Estimates for ideal, clean interfaces

According to ML-estimated r2SCAN+rVV10, cubic Ta3Al2C(110) on top of cubic SrCl2(110) (remark: this method failed a lab check: work of separation) has a work of separation of 0.9 J/m².
At the ML-estimated r2SCAN+rVV10 level, L12 ThRh3(111) on top of body-centered tetragonal In(101) shows a work of separation of 2.84 J/m².
According to ML-estimated r2SCAN+rVV10, tetragonal Bi2O2Se(101) on top of monoclinic BiS2(10-1) has a work of separation of 0.69 J/m².
According to ML-estimated r2SCAN+rVV10, orthorhombic IrGe(001) on top of tetragonal Ba2SnO4(001) (remark: this method failed a lab check: work of separation) has a work of separation of 0.92 J/m².
According to ML-estimated r2SCAN+rVV10, δ-Ni2Si(101) on top of orthorhombic Ag2O3(110) (remark: this method failed a lab check: work of separation) has a work of separation of 5.08 J/m².
At the ML-estimated r2SCAN+rVV10 level, α-Ti2Se(100) on top of tetragonal Ti2N(110) shows a work of separation of 3.46 J/m².
According to ML-estimated r2SCAN+rVV10, hexagonal NiSb(10-10) on top of M-LiTa3O8(010) (remark: this method failed a lab check: work of separation) has a work of separation of 0.46 J/m².
At the ML-estimated r2SCAN+rVV10 level, cubic Ag2O(110) on top of trigonal HfS2(0001) shows a work of separation of 0.73 J/m².
According to ML-estimated r2SCAN+rVV10, I41/amd YSi2(001) on Fm-3m Na2Se(111) (remark: this method failed a lab check: work of separation) has a work of separation of 0.43 J/m².
At the ML-estimated r2SCAN+rVV10 level, cubic ScPd3(111) on top of SiO2(101) (I-42d) (remark: this method failed a lab check: work of separation) shows a work of separation of 2.35 J/m².
At the ML-estimated r2SCAN+rVV10 level, orthorhombic Hf3AlN(001) on top of hexagonal HfB2(0001) shows a work of separation of 6.7 J/m².
At the ML-estimated r2SCAN+rVV10 level, ε-ZnO2H2(010) on top of trigonal GaPO4(0001) shows a work of separation of 2.23 J/m².